At the ML-r2SCAN with HSE06 band edges level, PdCu on In2AsP(110) (remark: this method failed a lab check) shows an electron injection barrier of -0.01 eV.
According to ML-r2SCAN with HSE06 band edges, GaSb(001) contacted by OsO2 (remark: this method failed a lab check) has an electron injection barrier of 0.43 eV.
At the ML-r2SCAN with HSE06 band edges level, Ge(001) contacted by RuZn3 (remark: this method failed a lab check) shows an electron injection barrier of 0.57 eV.
At the ML-r2SCAN with HSE06 band edges level, YPt2 on AlN(000-1) (remark: this method failed a lab check) shows an electron injection barrier of 1.87 eV.
At the ML-r2SCAN with HSE06 band edges level, InGaAs2(110) contacted by RhGa (remark: this method failed a lab check) shows an electron injection barrier of -0.06 eV.
According to ML-r2SCAN with HSE06 band edges, Ge(111) contacted by Hf2Cu (remark: this method failed a lab check) has an electron injection barrier of 0.47 eV.
At the ML-r2SCAN with HSE06 band edges level, Ge(001) contacted by RuO2 (remark: this method failed a lab check) shows an electron injection barrier of 0.51 eV.
At the ML-r2SCAN with HSE06 band edges level, AlSb(110) contacted by YIr (remark: this method failed a lab check) shows an electron injection barrier of 0.81 eV.
According to ML-r2SCAN with HSE06 band edges, LaPd5 on H-terminated diamond(001) (remark: this method failed a lab check) has an electron injection barrier of 3.87 eV.
According to ML-r2SCAN with HSE06 band edges, AlGaAs2(110) contacted by ZrOs (remark: this method failed a lab check) has an electron injection barrier of 0.69 eV.
At the ML-r2SCAN with HSE06 band edges level, GaN(0001) contacted by TiCu2Al (remark: this method failed a lab check) shows an electron injection barrier of 0.60 eV.
According to ML-r2SCAN with HSE06 band edges, c-BN(001) contacted by LaIr5 (remark: this method failed a lab check) has an electron injection barrier of 3.94 eV.